Q: What does ML-HSE06 hybrid DFT give for the (100) surface of LaCl3 in I41/acd (from the bulk band edges)?
A: The ionization potential is 8.77 eV.

Q: What does ML-HSE06 hybrid DFT give for Bi₃InS₆(1 1 0) surface in Cmc2₁ (from the bulk band edges)?
A: The ionization potential is 6.34 eV.

Q: What does ML-HSE06 hybrid DFT give for RbTlCdTe₃(0 2 1) surface in Cc (from the bulk band edges)?
A: The ionization potential is 5.09 eV.

Q: What does ML-r2SCAN meta-GGA give for AgSbAsO₆(1 3 0) surface in C2/c (from the bulk band edges)?
A: The ionization potential is 7.15 eV.

Q: What does ML-r2SCAN meta-GGA give for CuAgSe₄(0 0 1) surface in P2₁/m (from the bulk band edges)?
A: The ionization potential is 4.81 eV.

Q: What does ML-HSE06 hybrid DFT give for ordered Cd₀.₅Zn₀.₅Se(0 1 0) surface in Cm (from the bulk band edges)?
A: The ionization potential is 6.20 eV.

Q: What does ML-HSE06 hybrid DFT give for CaMg₂Sb₂(0001) surface in P3̄m1 (from the bulk band edges)?
A: The ionization potential is 3.83 eV.

Task: estimate the ML-HSE06 hybrid DFT result for AlSBr(2 0 1) surface in P2₁3 (from the bulk band edges).
Answer: ionization potential 7.94 eV